Estimates for ideal, clean interfaces

surrogate r2SCAN+rVV10 predicts that Ti5Si3(10-10) deposited on Ta2Se(001) has a work of separation of 1.99 J/m².
surrogate r2SCAN+rVV10 predicts that Pnma PdSi(011) on Fm-3m YSe(100) has a work of separation of 1.8 J/m².
surrogate r2SCAN+rVV10 predicts that Pbam Pb3O4(100) on Pnma LaYO3(100) has a work of separation of 1.11 J/m².
surrogate r2SCAN+rVV10 predicts that ZrIr3(111) deposited on Pd5B2(100) has a work of separation of 4.28 J/m².
surrogate r2SCAN+rVV10 predicts that NbC(100) deposited on MgPd(110) has a work of separation of 1.85 J/m².
surrogate r2SCAN+rVV10 predicts that Cu3Al(100) deposited on V2C(010) has a work of separation of 3.7 J/m².
surrogate r2SCAN+rVV10 predicts that CoSn2(101) deposited on NdGa2(10-12) has a work of separation of 2.01 J/m².
surrogate r2SCAN+rVV10 gives Cc Cu2GeSe3(010) on F-43m YPtSb(110) a work of separation of 1.49 J/m².